# Properties predicted by machine learning for possibly hypothetical materials (not calculations)

1. tetragonal AgAuF4 (#140), O dopant on a F site, defect formation energy minimized over growth conditions: ML-r²SCAN with HSE06 band edges (remark: further charges may be stable) formation energy for E_F in the middle of the band gap 1.35 eV
2. orthorhombic SrCaTi2O6 (#26), interstitial Br atom, defect formation energy minimized over growth conditions: ML-r²SCAN with HSE06 band edges (remark: further charges may be stable) formation energy for E_F in the middle of the band gap 6.42 eV
3. tetragonal Ba2HfO4 (#139), Rb dopant on a Ba site, defect formation energy minimized over growth conditions: ML-r²SCAN with HSE06 band edges (remark: further charges may be stable) formation energy for E_F in the middle of the band gap -0.51 eV
4. monoclinic CaZnSi2O6 (#15), N dopant on a Si site, defect formation energy minimized over growth conditions: ML-r²SCAN with HSE06 band edges (remark: further charges may be stable) formation energy for E_F in the middle of the band gap 4.98 eV
5. tetragonal BaSrAg2Te2F2 (#99), K dopant on a Ba site, defect formation energy minimized over growth conditions: ML-r²SCAN with HSE06 band edges (remark: further charges may be stable) formation energy for E_F in the middle of the band gap -0.57 eV
6. orthorhombic Ge4Se3S (#31), F dopant on a S site: an ML model of the study of a defect (r²SCAN, against HSE06's band edges) (remark: further charges may be stable) defect formation energy at mid-gap under the most favorable growth conditions 1.17 eV
7. Mg2C3 (Pnnm), B on C's site, in the growth that favours it most: ML-r²SCAN with HSE06 band edges (remark: further charges may be stable) formation energy for E_F in the middle of the band gap 0.42 eV
8. tetragonal Ho3PON4 (#140), interstitial H atom: an ML model of the study of a defect (r²SCAN, against HSE06's band edges) (remark: further charges may be stable) defect formation energy at mid-gap under the most favorable growth conditions 1.14 eV